{"formula": "CaCuPd4", "sg": "No. 12", "xc": "ML-r²SCAN", "mean imaginary part of the interband dielectric function from 800 to 2500 nm": 35.5}